Predictions of a model fitted to DFT for real and hypothetical materials (not first-principles results).

Compound  Space group  System  Method  Remark  Result
Na2LiCuTe2  Ibam  temperature: 300  ML-r2SCAN meta-GGA  -  Tr(κ_L)/3 of the isotopically pure material at 300 K (BTE, r2SCAN functional) 1.2 W/(m·K)
SrSnO₃/KTaO₃ heterojunction, coherently strained to (001)-oriented Ba₀.₅Sr₀.₅HfO₃  -  -  an ML model of a dielectric-dependent hybrid + spin-orbit coupling  this method failed a lab check  conduction band offset E_c(second layer) − E_c(first layer) 0.1 eV
Cr₂LuO₆Sc  Ibca  -  ML-r2SCAN meta-GGA  -  bulk modulus B 193 GPa
ordered Mg₀.₅Hg₀.₂₅Cd₀.₂₅Se  I4̄2m  -  ML-DD-RSH-CAM with spin-orbit coupling  -  estimated band-gap energy 2.5 eV